Learned estimates of DFT results (not first-principles results).

ML-r²SCAN run on BeH2 in Ibam, (011) surface finished: VBM depth below vacuum = 7.65 eV
ML-r²SCAN run on Cr3SiN6 in C2/m finished: formation energy = -0.53 eV atom⁻¹
ML-r2SCAN+rVV10 run on Mn2Cr2Sn3SbSe14 in C2/m finished: predicted bandgap = 0.00 eV
ML-r²SCAN run on WSi3 gate on amorphous Al2O3, with 4.5 O/nm² at the interface (remark: a learned potential made the glass; this method failed a lab check) finished: Φm,eff = 4.35 eV
ML-r²SCAN run on NaBaBO3 in P213, (201) surface finished: surface energy per unit area = 0.67 J/m^2
ML-r²SCAN run on Na2MgZrS4 in P2/m finished: effective mass of a hole (m*h) = 0.97 m0
ML-r2SCAN and PBEsol+U run on Y2In6Sn2Se5S9 in P-1 finished: static k value = 27.4
ML-r2SCAN+rVV10 run on Sr3Lu2Si3O12 in Ia-3d finished: modulus of rigidity = 71 GPa
an ML model of a dielectric-dependent hybrid with spin–orbit coupling run on β-Ga2O3/β-AlInxGa1−xO3 (x = 0.25) heterojunction, strained to β-Al1.5Ga0.5O3 (001) (remark: this method failed a lab check) finished: barrier height for electrons going from β-Ga2O3 to β-AlIn0.25Ga0.75O3 = 0.53 eV
ML-r2SCAN+rVV10 run on NdPdBr in P-3m1 finished: isotopically pure average lattice thermal conductivity at 300 K (r2SCAN, BTE) = 1.41 W/(m·K)
an ML model of the study of a defect (r2SCAN, against HSE06's band edges) run on Tm2SiO5 in P21/c, H interstitial (remark: further charges may be stable) finished: defect formation enthalpy at mid-gap EF under the growth conditions most favourable to the defect = 1.27 eV
ML-r2SCAN+rVV10 run on film of Bi4Se3 (0001) on hexagonal BN (0001) (remark: this method failed a lab check) finished: W_sep = 0.28 J/m^2
ML-HSE06 run on CaGa2SiO6 in C2/c finished: predicted bandgap = 5.09 eV
ML-r²SCAN run on amorphous SiO2/HfO2 with an oxide layer of 75% Tb and 25% W (remark: a learned potential made the glass; this method failed a lab check; the HfO2 is largely crystalline) finished: Vth change = -0.287 V
ML-r2SCAN+rVV10 run on monolayer BiOBr on NbN(100) finished: unrelaxed work of separation W_sep = 0.69 J/m^2
ML-HSE06 with spin–orbit coupling run on In0.75Al0.25P0.8125Sb0.1875/Al0.625Ga0.375As0.4375Sb0.5625 on GaAs0.5Sb0.5(001) (remark: this method failed a lab check) finished: barrier height for electrons going from In0.75Al0.25P0.8125Sb0.1875 to Al0.625Ga0.375As0.4375Sb0.5625 = 0.49 eV
an ML model of a dielectric-dependent hybrid with spin–orbit coupling run on β-AlInxGa1−xO3 (x = 0.5)/β-(AlxGa1−x)2O3 (x = 0.25) heterojunction, strained to β-Al0.25In0.25Y1.5O3 (010) (remark: this method failed a lab check) finished: barrier height for holes going from β-AlIn0.5Ga0.5O3 to β-Al0.5Ga1.5O3 = -0.16 eV
ML-r²SCAN run on C13H16O4S in P21 finished: electronic dielectric permittivity εel (r2SCAN meta-GGA) = 2.66
ML-r2SCAN+rVV10 run on NbPF10 in P-1 finished: effective mass of a hole (m*h) = 33 m0
ML-r²SCAN run on SrLa2Pd in P4/mmm, (101) surface plane finished: surface energy per unit area = 0.64 J/m^2
ML-r2SCAN with HSE06's shift run on glassy Si0.91Y0.09O1.15N0.54 (remark: a learned potential made the glass; this method failed a lab check) finished: predicted Tauc optical gap = 5.16 eV
ML-r2SCAN, averaged at 300 K, over all directions run on CaLa6SnS3O21 in R3c finished: average effective mass of holes = 6.3 m0
ML-r2SCAN+rVV10 run on L21 ScAu2Al finished: bulk modulus B = 134 GPa
ML-r2SCAN+rVV10 with HSE06 band edges run on I4mm Pb2ZrTiO6(110) [perovskite (100)] on P21/m PbTi3O7(001) finished: barrier height for holes going from Pb2ZrTiO6 to PbTi3O7 = 0.04 eV